Estimates for ideal, clean interfaces

| Compound | Functional | Remark | Work of separation W_sep [J m-2] |
|---|---|---|---|
| I4/mcm Cr5B3(112) on Fm-3m La(111) | ML-predicted r2SCAN+rVV10 | - | 3.5 |
| PtGeSe(010)/SrTiO₃(100) | ML-predicted r2SCAN+rVV10 | - | 0.6 |
| Fm-3m Yb(100) on P-3m1 Co2AlSi2(01-11) | ML-predicted r2SCAN+rVV10 | - | 2.4 |
| Fm-3m Au(111) on F-43m NiMnSb(110) | ML-predicted r2SCAN+rVV10 | - | 2.2 |
| P4/mmm TiAl(001) on I4/mcm Ta2Si(211) | ML-predicted r2SCAN+rVV10 | - | 4.7 |
| LaSb(100)/Na₄OI₂(001) | ML-predicted r2SCAN+rVV10 | this method failed a lab check: work of separation | 0.5 |
| LiPd(101̄1)/BaPdS₂(110) | ML-predicted r2SCAN+rVV10 | this method failed a lab check: work of separation | 1.2 |
| Pt₃Te₄(0001)/La₃TaO₇(110) | ML-predicted r2SCAN+rVV10 | this method failed a lab check: work of separation | 0.5 |
| CaCO₃(101̄4)/KO(111) | ML-predicted r2SCAN+rVV10 | - | 0.4 |
| Pnma SrRuO3(010) on P6322 Ni3N(0001) | ML-predicted r2SCAN+rVV10 | - | 3.1 |
| Fe₃Al(110)/Co₂MnGa(110) | ML-predicted r2SCAN+rVV10 | - | 5.3 |
| Pd(111) on LaPO4(010) (monazite structure) | ML-predicted r2SCAN+rVV10 | this method failed a lab check: a work of adhesion's change between two substrates | 0.7 |
| TiB₂(101̄2)/ZnCr₂O₄(100) | ML-predicted r2SCAN+rVV10 | this method failed a lab check: work of separation | 4 |
| HfW₂(110)/Ti₂GaN(0001) | ML-predicted r2SCAN+rVV10 | - | 4.6 |
| CoGe(100)/c-BN(100) | ML-predicted r2SCAN+rVV10 | this method failed a lab check: work of separation | 2.7 |
| Sn(101)/YH₂(110) | ML-predicted r2SCAN+rVV10 | - | 1.5 |
| NdGa₂(101̄1)/BiGaO₃(001) | ML-predicted r2SCAN+rVV10 | this method failed a lab check: work of separation | 1.7 |
| SrAg₅(112̄1)/ZnSnF₆(011̄2) | ML-predicted r2SCAN+rVV10 | this method failed a lab check: work of separation | 1 |
| trigonal SiO₂(101̄0)/PdF₄(010) | ML-predicted r2SCAN+rVV10 | - | 2.8 |
| B₆P(011̄2)/Ba₂TiO₄(010) | ML-predicted r2SCAN+rVV10 | - | 1.1 |
| TaN(112̄0) (P6̄m2)/Al₅C₃N(0001) | ML-predicted r2SCAN+rVV10 | this method failed a lab check: work of separation | 2.7 |
| Ta(110)/LaGaO₃(010) interface | ML-predicted r2SCAN+rVV10 | this method failed a lab check: a work of adhesion's change between two substrates | 3.5 |
| Ag₃PS₄(010)/ZrS₂(0001) | ML-predicted r2SCAN+rVV10 | - | 0.3 |
| Ti₈C₅(011̄2)/AlInAs₂(001) [zincblende (100)] | ML-predicted r2SCAN+rVV10 | this method failed a lab check: work of separation | 2 |